Estimates for ideal, clean interfaces

compound & method & remark & work of separation [J/m²] \\
\hline
Pnma Sr2Ge(010) on Fddd RuGa2(001) & ML-predicted r²SCAN+rVV10 & - & 1.98 \\
Mn$_2$Au(001) [I4/mmm]/OsSi(100) [P2$_1$3] interface & ML-predicted r²SCAN+rVV10 & this method failed a lab check: work of separation & 4.18 \\
RbDyO$_2$(0001) [R-3m]/Rb$_2$SnCl$_6$(111) [Fm-3m] interface & ML-predicted r²SCAN+rVV10 & - & 0.31 \\
PdS$_2$(001) [Pbca]/SrBi$_2$Ta$_2$O$_9$(100) [Cmc2$_1$] interface & ML-predicted r²SCAN+rVV10 & - & 0.4 \\
ThO$_2$(110) [Fm-3m]/Sb$_2$Se$_3$(100) [Pnma] interface & ML-predicted r²SCAN+rVV10 & - & 0.44 \\
NiGe(101) [Pnma]/KLuS$_2$(10-14) [R-3m] interface & ML-predicted r²SCAN+rVV10 & this method failed a lab check: work of separation & 1.01 \\
LiGaO$_2$(010) with a Pd(001) overlayer & ML-predicted r²SCAN+rVV10 & this method failed a lab check: a work of adhesion's change between two substrates & 1.49 \\
HfB$_2$(10-11) [P6/mmm]/InGaSb$_2$(112) [P-4m2] [zincblende (110)] interface & ML-predicted r²SCAN+rVV10 & this method failed a lab check: work of separation & 1.65 \\